# Values estimated by a neural network (not calculations)

Tl2HfI6 in R-3 by ML-G0W0 with spin-orbit coupling -> predicted band gap 3.3 eV
NiNbCO5 in I4/mmm by ML-HSE06 -> predicted band gap 1.4 eV